Estimates, from a fitted model

Columns: ML-estimated Debye characteristic temperature [K]; ML-estimated thermal conductivity k [W/(m K)]; ML-estimated bulk modulus [GPa]
CaFe0.61Pd0.39As2 = 275, 1.5, 72
PtSSi = 389, 13, 180
cubic Cu6SV6 (Fd-3m) = 401, 3.8, 180
BaSb = 177, 1.4, 31
V1.68Pd4.32P = 300, 6.4, 180
Ni5P2 = 389, 15, 200
Na3Zn2SbS5.1O0.9 = 257, 0.9, 34
CrAs0.6Sb0.4 = 351, 8, 100
Ta0.92As0.8P0.2 = 389, 7.7, 200
GeSb4S7 = 229, 1.1, 30
IrNd3 = 154, 1.8, 51
Yb2ZnAg4GeSe8 = 182, 0.47, 53
AgLaTe3Zn = 182, 0.76, 38
B6EuFe12 = 534, 12, 190
Zr0.64V0.36C = 712, 17, 230
N5Pr = 313, 3.3, 56
CuGeNa = 289, 27, 47
As2CeCu = 269, 7.3, 90
CoH5C3FO5 = 365, 1.8, 24
GaMgZn5 = 319, 50, 69
CaAlGe = 286, 14, 52
TaSiRh0.75Ir0.25 = 388, 5.5, 250
CoO4SrY = 449, 3.1, 140
Ca2ZnFe0.3Au1.7 = 208, 19, 60